Output of a DFT surrogate for known or invented materials (not calculations):

Within ML-r2SCAN+rVV10, RuAl(110) on a scheelite-structured BaWO4(101) substrate (remark: this method failed a lab check) is found to have a work of separation of 0.57 J m⁻².

V(110) on a FeB-structured ZrSi(210) substrate was studied in ML-r2SCAN+rVV10 (remark: this method failed a lab check), where its work of separation equals 3.88 J m⁻².

Pb(001) on a rhombohedral trifluoride-structured AlF3(01−12) substrate was studied in ML-r2SCAN+rVV10 (remark: this method failed a lab check), where its work of separation equals 0.25 J m⁻².

Within ML-r2SCAN+rVV10, Ni(111) on a CrB-structured VB(101) substrate (remark: this method failed a lab check) is found to have a work of separation of 4.60 J m⁻².

Ru(0001) on a scheelite-structured LiYF4(112) substrate was studied in ML-r2SCAN+rVV10 (remark: this method failed a lab check), where its work of separation equals 0.62 J m⁻².

Ru(0001) on a K-terminated cubic perovskite-structured KMgF3(001) substrate was studied in ML-r2SCAN+rVV10 (remark: this method failed a lab check), where its work of separation equals 0.33 J m⁻².

Re(0001) on a fluorite-structured CaF2(111) substrate was studied in ML-r2SCAN+rVV10 (remark: this method failed a lab check), where its work of separation equals 0.53 J m⁻².

Na(110) on a bismite-structured Bi2O3(010) substrate was studied in ML-r2SCAN+rVV10 (remark: this method failed a lab check), where its work of separation equals 0.71 J m⁻².

Within ML-r2SCAN+rVV10, Ni(111) on a TiSi-terminated Mn5Si3-structured Ti5Si3(0001) substrate (remark: this method failed a lab check) is found to have a work of separation of 4.25 J m⁻².

Within ML-r2SCAN+rVV10, Tl(0001) on a K2NiF4-structured Sr2TiO4(001) substrate (remark: this method failed a lab check) is found to have a work of separation of 0.56 J m⁻².

Tl(0001) on Sr-ended SrHfO3(101) (orthorhombic perovskite structure) was studied in ML-r2SCAN+rVV10 (remark: this method failed a lab check), where its work of separation equals 0.60 J m⁻².

Within ML-r2SCAN+rVV10, Li(110) on a rutile-structured SnO2(110) substrate (remark: this method failed a lab check) is found to have a work of separation of 2.85 J m⁻².

Within ML-r2SCAN+rVV10, Sb(0001) on a V-terminated 211 MAX-structured V2AlC(0001) substrate (remark: this method failed a lab check) is found to have a work of separation of 2.06 J m⁻².

Within ML-r2SCAN+rVV10, Tl(0001) on a Hf-terminated orthorhombic perovskite-structured SrHfO3(101) substrate (remark: this method failed a lab check) is found to have a work of separation of 0.66 J m⁻².

Within ML-r2SCAN+rVV10, Au(001) on CaWO4(001) (scheelite structure) (remark: this method failed a lab check) is found to have a work of separation of 0.46 J m⁻².

Within ML-r2SCAN+rVV10, Pt(001) on a ruthenium diboride-structured OsB2(110) substrate (remark: this method failed a lab check) is found to have a work of separation of 4.46 J m⁻².

Within ML-r2SCAN+rVV10, Li(110) on a B-terminated CuAl2-structured Ta2B(001) substrate (remark: this method failed a lab check) is found to have a work of separation of 2.38 J m⁻².

Sn(100) on a monoclinic tungsten trioxide-structured WO3(001) substrate was studied in ML-r2SCAN+rVV10 (remark: this method failed a lab check), where its work of separation equals 0.57 J m⁻².

Ba(110) on a rock salt-structured NbC(110) substrate was studied in ML-r2SCAN+rVV10 (remark: this method failed a lab check), where its work of separation equals 2.45 J m⁻².

Y(0001) on BN(0001) (layered boron nitride structure) was studied in ML-r2SCAN+rVV10 (remark: this method failed a lab check), where its work of separation equals 0.65 J m⁻².

Within ML-r2SCAN+rVV10, Pd(001) on TiAl-ended Ti3AlN(111) (antiperovskite structure) (remark: this method failed a lab check) is found to have a work of separation of 5.67 J m⁻².

Cu(111) on a rhombohedral trifluoride-structured AlF3(11−20) substrate was studied in ML-r2SCAN+rVV10 (remark: this method failed a lab check), where its work of separation equals 0.28 J m⁻².

Au(111) on NbN(110) (rock salt structure) was studied in ML-r2SCAN+rVV10 (remark: this method failed a lab check), where its work of separation equals 2.49 J m⁻².

Within ML-r2SCAN+rVV10, CoAl(110) on a rock salt-structured VC(001) substrate (remark: this method failed a lab check) is found to have a work of separation of 2.75 J m⁻².

Mo(110) on a ZrO2-terminated cubic perovskite-structured BaZrO3(001) substrate was studied in ML-r2SCAN+rVV10 (remark: this method failed a lab check), where its work of separation equals 1.62 J m⁻².

Ta(110) on Ta-ended TaB2(0001) (aluminium diboride structure) was studied in ML-r2SCAN+rVV10 (remark: this method failed a lab check), where its work of separation equals 5.68 J m⁻².

Within ML-r2SCAN+rVV10, Ni(001) on N-ended Ta2N(0001) (ε-Fe2N structure) (remark: this method failed a lab check) is found to have a work of separation of 3.11 J m⁻².

Ir(001) on an α-MoB-structured MoB(112) substrate was studied in ML-r2SCAN+rVV10 (remark: this method failed a lab check), where its work of separation equals 5.35 J m⁻².

Within ML-r2SCAN+rVV10, Ru(0001) on an antifluorite-structured Na2O(110) substrate (remark: this method failed a lab check) is found to have a work of separation of 1.21 J m⁻².

Within ML-r2SCAN+rVV10, Tl(0001) on a rock salt-structured NbN(110) substrate (remark: this method failed a lab check) is found to have a work of separation of 1.60 J m⁻².

Co(0001) on a Ti-terminated 211 MAX-structured Ti2SnC(0001) substrate was studied in ML-r2SCAN+rVV10 (remark: this method failed a lab check), where its work of separation equals 4.94 J m⁻².

Within ML-r2SCAN+rVV10, Cu(111) on Al-ended AlB2(0001) (aluminium diboride structure) (remark: this method failed a lab check) is found to have a work of separation of 3.09 J m⁻².